Estimated by a model fitted to DFT

Calculations on Cl_N with a neighbouring V_N in charge state +3 in GaN (wurtzite) with estimated r2SCAN yield a migration barrier of 3.85 eV. With ML-estimated r2SCAN, we obtain for the 0 state of interstitial Al in zinc-blende GaAs a migration enthalpy of 1.16 eV. With surrogate HSE06, we obtain for Re on the Sn site next to a Ti_Sn substitution in cassiterite (SnO2) a binding energy at E_F = mid-gap of 0.32 eV. With ML-HSE06, we obtain for one Ti atom in place of a host Zr atom as a nearest neighbour of a single Li interstitial in monoclinic ZrO2 [P21/c] a Fermi-level-dependent binding energy at the host's own trapped hole's level of 0.22 eV. Calculations on O-site Te with an adjacent O vacancy [0] in hexagonal La2O3 with ML-HSE06 yield a migration barrier of 3.12 eV. With ML-HSE06, we obtain for germanium substituting for carbon paired with a C_i interstitial in 4H-SiC a binding energy of the pair in charge state +1 of 0.57 eV. With ML-HSE06, we obtain for a nearest-neighbor pair of Sn substituting for Si and Be on the Si site in quartz (SiO2) [P3221] an energy released by the reaction Be_Si(-2) + Sn_Si(0) → Be_Si–Sn_Si(-2) of 0.3 eV. With estimated HSE06, we obtain for a complex of Cd replacing a Ca atom and P at a Ca site in fluorite CaF2 (remark: shallow levels aren't counted) a transition level above valence band (-4/-5) of 9 eV. With surrogate HSE06, we obtain for Zn substituting for Sc adjacent to the N-on-O substitution in cubic Sc2O3 (remark: shallow levels aren't counted) a -1/-2 thermodynamic level (from VBM) of 2.74 eV. With ML-estimated HSE06, we obtain for Ag on B's site next to interstitial As in zinc-blende BAs a binding energy (positive if they attract) (Ag_B(-1) + As_i(0) → Ag_B–As_i(-1)) of 1.13 eV. With ML-estimated HSE06, we obtain for the Ge_Zn substitutional defect adjacent to substitutional Si on the Ga site in InGaZnO4 [P2/m] (an ordered alloy) a binding energy (positive if they attract) (Fermi level at the conduction band's bottom) of -0.62 eV. Calculations on a complex of P at a Ga site and a vacant O site in β-Ga2O3 with ML-estimated HSE06 yield a binding energy (Fermi level at the host's own trapped hole's level) of -0.89 eV.